Estimated by a model fitted to DFT

formula; symmetry; system; functional; migration barrier [eV]
calcium difluoride; Fm-3m, no. 225; Cr hopping between interstitial positions, fluorite-type, q=+3; ML-predicted r2SCAN; 2.58
zirconium(IV) oxide; P21/c, no. 14; Cr hopping between interstitial positions, monoclinic, q=+4; estimated r2SCAN; 2.17
gallium mononitride; P63mc, no. 186; Ta hopping between interstitial positions, wurtzite, q=0; surrogate HSE06; 1.34
SiC; P63mc; vanadium migration by the vacancy mechanism, 4H, on C's site, paired with a vacancy of C, charge +2; ML-HSE06; 4.36